Learned estimates of DFT results for possibly hypothetical materials

1. TlBaSeBr in R-3m: ML-HSE06 hybrid DFT estimated bandgap energy 2.85 eV
2. (111) Rb₂PuCaTe₄ surface in P2/m: ML-r2SCAN+rVV10 VBM depth below vacuum 4.31 eV
3. Ba₃LaH₉ in P3m1: ML-r2SCAN meta-GGA bulk modulus K 33.9 GPa
4. Rh₃Pd on top of Al₂O₃: ML-r2SCAN meta-GGA (remark: a learned potential made the glass; this method failed a lab check) effective work function 4.87 eV
5. Hf8Zn6In5Ir2 in P2/m: ML-DFT (PBEsol) bulk modulus K 118 GPa
6. AsH in C2/m: ML-HSE06 hybrid DFT estimated bandgap energy 1.48 eV
7. junction between SrSn₀.₂₅Zr₀.₇₅O₃ and BaSn₀.₅Zr₀.₅O₃, strained to BaSn₀.₅Ge₀.₅O₃ (001): an ML model of a dielectric-dependent hybrid + SOC (remark: this method failed a lab check) conduction band offset Ec(second layer) − Ec(first layer) 0.46 eV
8. amorphous 60In₂O₃–24Ga₂O₃–16P₂O₅ (mol%): ML-r2SCAN meta-GGA (remark: a learned potential made the glass) static k value 12.8
9. Co(IO₃)₄ in P2₁: ML-r2SCAN+U electron effective mass 5.6 mₑ
10. MgZn4Bi in F-43m: ML-r2SCAN meta-GGA ΔHf 0.10 eV/atom
11. Mg3MnTe4 in P-3m1: ML-r2SCAN meta-GGA ΔHf -0.88 eV/atom
12. Al₄GeTe₄ in I4̄, neutral vacancy on the tellurium sublattice, μ_Te at the Te-rich limit: ML-r2SCAN+rVV10 ΔEf 3.29 eV